Surrogate-model predictions

Within ML-predicted r2SCAN+rVV10, a NdNbO<sub>4</sub>(010)/tetragonal HfO<sub>2</sub>(101) junction is found to have a work of separation of 1.6 J/m². a BaMg<sub>2</sub>Bi<sub>2</sub>(10-11)/SrSi<sub>6</sub>N<sub>8</sub>(100) junction was studied in ML-predicted r2SCAN+rVV10, where its work of separation equals 1 J/m².